Estimated by a model fitted to DFT

According to ML-estimated hybrid DFT (HSE06), Mn in an interstitial position next to a substitutional Ge impurity at the Si site (Mnᵢ–Ge_{Si}) in 4H-silicon carbide (remark: shallow levels aren't counted) has a (3+/2+) triple donor level above the valence band of 0.11 eV.
According to ML-hybrid DFT (HSE06), Li on Al's site next to N on O's site in alpha-Al2O3 (R-3c) has a pair binding energy (Fermi energy at mid-gap, > 0 is attractive) of -1.01 eV.
According to surrogate hybrid DFT (HSE06), substitutional Se next to substitutional As (Se_{C}–As_{C}) in diamond (carbon) has a pair binding energy (As_{C} (q = 0) + Se_{C} (q = 0) → (As_{C}–Se_{C}) (q = 0), > 0 is attractive) of 1.46 eV.
According to estimated hybrid DFT (HSE06), Ni in an interstitial position next to a vacancy on the Hf sublattice (Niᵢ–V_{Hf}) in monoclinic hafnium oxide has a pair binding energy (V_{Hf} (q = -3) + Niᵢ (q = +2) → (V_{Hf}–Niᵢ) (q = -1), > 0 is attractive) of 4.67 eV.
At the estimated hybrid DFT (HSE06) level, Sb migration by the vacancy mechanism in ZnTe (F-43m) (zinc-blende, on Zn's site, paired with a vacancy of Zn, charge +1) shows a migration barrier of 1.68 eV.
According to ML-DFT (r2SCAN), I migration by the vacancy mechanism in InP (F-43m) (zinc-blende, on P's site, paired with a vacancy of P, charge -1) has a migration barrier of 2.54 eV.
At the estimated hybrid DFT (HSE06) level, Si on O's site next to interstitial Ni in wurtzite ZnO (P63mc) shows a pair binding energy (Si_{O} (q = +2) + Niᵢ (q = +2) → (Si_{O}–Niᵢ) (q = +4), > 0 is attractive) of -0.6 eV.
At the estimated hybrid DFT (HSE06) level, C on O's site next to Y on Be's site in wurtzite BeO (P63mc) (remark: shallow levels aren't counted) shows a (3+/2+) triple donor level above the valence band of 1.93 eV.
At the estimated hybrid DFT (HSE06) level, As on N's site next to Fe on Al's site in wurtzite AlN (P63mc) (remark: shallow levels aren't counted) shows a (0/1−) acceptor level above the valence band of 3.42 eV.
At the estimated hybrid DFT (HSE06) level, vanadium in an interstitial position next to substitutional Al in silicon (Si) shows a pair binding energy (neutral pair from neutral constituents, > 0 is attractive) of 1.69 eV.
At the estimated hybrid DFT (HSE06) level, Hf on Ga's site next to Ta on Ga's site in wurtzite GaN (P63mc) (remark: shallow levels aren't counted) shows a (3+/2+) triple donor level above the valence band of 1.95 eV.
According to surrogate hybrid DFT (HSE06), a substitutional Cd impurity at the Si site next to a substitutional Br impurity at the N site (Cd_{Si}–Br_{N}) in β-silicon nitride has a pair binding energy (Br_{N} (q = +2) + Cd_{Si} (q = -1) → (Br_{N}–Cd_{Si}) (q = +1), > 0 is attractive) of 2.2 eV.
According to ML-estimated hybrid DFT (HSE06), a substitutional Te impurity at the O site next to a substitutional Ba impurity at the Ti site (Te_{O}–Ba_{Ti}) in rutile (titanium dioxide) has a pair binding energy (Ba_{Ti} (q = -2) + Te_{O} (q = +2) → (Ba_{Ti}–Te_{O}) (q = 0), > 0 is attractive) of 0.89 eV.
According to ML-predicted hybrid DFT (HSE06), a Mg interstitial next to a substitutional S impurity at the O site (Mgᵢ–S_{O}) in magnesium oxide (MgO) has a pair binding energy (S_{O} (q = 0) + Mgᵢ (q = +1) → (S_{O}–Mgᵢ) (q = +1), > 0 is attractive) of 0.3 eV.
According to estimated hybrid DFT (HSE06), a substitutional F impurity at the As site next to an As antisite on the Ga site (F_{As}–As_{Ga}) in gallium arsenide (GaAs) (remark: shallow levels aren't counted) has a (2+/0) transition level above the valence band of 0.54 eV.
According to ML-predicted hybrid DFT (HSE06), F in an interstitial position next to a substitutional Mg impurity at the Ga site (Fᵢ–Mg_{Ga}) in monoclinic gallium oxide has a pair binding energy (Mg_{Ga} (q = 0) + Fᵢ (q = 0) → (Mg_{Ga}–Fᵢ) (q = 0), > 0 is attractive) of 0.95 eV.
According to estimated hybrid DFT (HSE06), C on La's site next to interstitial La in hexagonal La2O3 (P-3m1) has a pair binding energy (Fermi energy at the conduction band edge, > 0 is attractive) of 3.03 eV.
At the surrogate DFT (r2SCAN) level, O migration by the vacancy mechanism in GaP (F-43m) (zinc-blende, on P's site, paired with a vacancy of P, charge -2) shows a migration barrier of 2.81 eV.
According to ML-predicted DFT (r2SCAN), diffusion of interstitial Sc in tetragonal tin monoxide (3+ charge state) has a migration barrier of 0.94 eV.
At the ML-DFT (r2SCAN) level, diffusion of interstitial Fe in bulk 2H-tungsten diselenide (1+ charge state) shows a migration barrier of 0.89 eV.
According to ML-DFT (r2SCAN), migration of the P_{O}–V_{O} pair in bixbyite indium oxide (1+ charge state) has a migration barrier of 2.13 eV.
At the ML-hybrid DFT (HSE06) level, Ti on Zn's site next to Ti on Zn's site in InGaZnO4 (P2/m) (an ordered alloy) shows a pair binding energy (neutral pair from neutral constituents, > 0 is attractive) of -0.99 eV.
At the ML-estimated hybrid DFT (HSE06) level, Al on Zr's site next to Y on Si's site in ZrSiO4 (I41/amd) shows a pair binding energy (Al_{Zr} (q = 0) + Y_{Si} (q = 0) → (Al_{Zr}–Y_{Si}) (q = 0), > 0 is attractive) of 1.53 eV.
At the ML-estimated hybrid DFT (HSE06) level, a substitutional C impurity at the O site next to a substitutional As impurity at the Ge site (C_{O}–As_{Ge}) in tetragonal germanium dioxide shows a pair binding energy (As_{Ge} (q = +1) + C_{O} (q = 0) → (As_{Ge}–C_{O}) (q = +1), > 0 is attractive) of 0.75 eV.